Estimated by a model fitted to DFT

TaB(010) on a Cu2SiS3(010) substrate was studied in surrogate r²SCAN+rVV10 (remark: this method failed a lab check: work of separation), where its work of separation W_sep equals 3.19 J/m².
Hf(0001) on a Ca4As2O(001) substrate was studied in surrogate r²SCAN+rVV10 (remark: this method failed a lab check: work of separation), where its work of separation W_sep equals 1.39 J/m².
Within surrogate r²SCAN+rVV10, ZrTe3(001) on an Y2C(0001) substrate is found to have a work of separation W_sep of 2.1 J/m².
Within surrogate r²SCAN+rVV10, TiIr3(100) on a Si(111) substrate (remark: this method failed a lab check: work of separation) is found to have a work of separation W_sep of 4.58 J/m².
NbAs(101) on a TlSbTe2(10-14) substrate was studied in surrogate r²SCAN+rVV10 (remark: this method failed a lab check: work of separation), where its work of separation W_sep equals 1.66 J/m².
Tm2O2S(01-11) on a TlF3(010) substrate was studied in surrogate r²SCAN+rVV10, where its work of separation W_sep equals 1.32 J/m².
Within surrogate r²SCAN+rVV10, Ti3Al(0001) on a hexagonal MoS2(0001) substrate (remark: this method failed a lab check: work of separation) is found to have a work of separation W_sep of 1.73 J/m².
Within surrogate r²SCAN+rVV10, FeAl3Si2(110) on a Si2N2O(010) substrate (remark: this method failed a lab check: work of separation) is found to have a work of separation W_sep of 2.49 J/m².
Within surrogate r²SCAN+rVV10, the Sr(111)/Ti-terminated orthorhombic perovskite-type CaTiO3(010) interface (remark: this method failed a lab check: a work of adhesion's change between two substrates) is found to have a work of separation W_sep of 1.9 J/m².
Within surrogate r²SCAN+rVV10, K(111) on a Na2Te(111) substrate (remark: this method failed a lab check: work of separation) is found to have a work of separation W_sep of 0.27 J/m².
NbB2(10-11) on a hexagonal C(0001) substrate was studied in surrogate r²SCAN+rVV10, where its work of separation W_sep equals 0.4 J/m².
Cmcm Pd3S(111) on Cmce CoGe2(110) was studied in surrogate r²SCAN+rVV10, where its work of separation W_sep equals 3.15 J/m².
Within surrogate r²SCAN+rVV10, Ca3SnO(110) on a ScF3(110) substrate is found to have a work of separation W_sep of 0.83 J/m².
ZnAl2S4(100) on a triclinic HfZrO4(001) [baddeleyite (001)] substrate was studied in surrogate r²SCAN+rVV10, where its work of separation W_sep equals 1.47 J/m².
Within surrogate r²SCAN+rVV10, ZrMo2(110) on a NiSb(10-10) substrate is found to have a work of separation W_sep of 3.61 J/m².
Within surrogate r²SCAN+rVV10, GaP(110) on a Sb2Se3(101) substrate is found to have a work of separation W_sep of 0.57 J/m².
CuAl(001) on a CoPt(001) substrate was studied in surrogate r²SCAN+rVV10, where its work of separation W_sep equals 3.96 J/m².
RuAl(110) on an Y5Ge3(0001) substrate was studied in surrogate r²SCAN+rVV10, where its work of separation W_sep equals 2.89 J/m².
Within surrogate r²SCAN+rVV10, SrCaSn(100) on an InGaSb2(100) [zincblende (110)] substrate is found to have a work of separation W_sep of 0.99 J/m².
Pnma ZrPtGe(101) on P63mc AlN(10-10) was studied in surrogate r²SCAN+rVV10 (remark: this method failed a lab check: work of separation), where its work of separation W_sep equals 2.32 J/m².
Cu(100) on a BaNb7O9(001) substrate was studied in surrogate r²SCAN+rVV10, where its work of separation W_sep equals 1.32 J/m².
Within surrogate r²SCAN+rVV10, P63/mmc Ti3AlC2(0001) on Fm-3m HfB12(111) is found to have a work of separation W_sep of 8.4 J/m².
Within surrogate r²SCAN+rVV10, Ni3N(10-11) on a SiS2(100) substrate (remark: this method failed a lab check: work of separation) is found to have a work of separation W_sep of 1.32 J/m².
Within surrogate r²SCAN+rVV10, SrTl(110) on a ZrSi2(021) substrate is found to have a work of separation W_sep of 1.61 J/m².
Within surrogate r²SCAN+rVV10, Tm(0001) on a SrIn2P2(0001) substrate (remark: this method failed a lab check: work of separation) is found to have a work of separation W_sep of 2.46 J/m².
Within surrogate r²SCAN+rVV10, NbB2(0001) on a NaTmS2(10-14) substrate (remark: this method failed a lab check: work of separation) is found to have a work of separation W_sep of 1.97 J/m².
Within surrogate r²SCAN+rVV10, Ca3GeO(110) on an Al5C3N(0001) substrate is found to have a work of separation W_sep of 1.13 J/m².
Ba3P2O8(0001) on a Mg2PN3(100) substrate was studied in surrogate r²SCAN+rVV10, where its work of separation W_sep equals 0.77 J/m².
Within surrogate r²SCAN+rVV10, Cu3Au(110) on a Sc2S3(001) substrate (remark: this method failed a lab check: work of separation) is found to have a work of separation W_sep of 1.44 J/m².
Ta(100) on a NbIr(101) substrate was studied in surrogate r²SCAN+rVV10, where its work of separation W_sep equals 4.52 J/m².
Within surrogate r²SCAN+rVV10, ScB12(100) on a rhombohedral Ga2O3(01-12) substrate (remark: this method failed a lab check: work of separation) is found to have a work of separation W_sep of 3.02 J/m².
Within surrogate r²SCAN+rVV10, ZrGe(010) on a PtCoO2(0001) substrate is found to have a work of separation W_sep of 5.39 J/m².